Estimated by a model fitted to DFT

At the ML-predicted r²SCAN+rVV10 level, cubic LuPd(110) on orthorhombic W₂C(010) shows a work of interfacial separation of 3.6 J/m^2.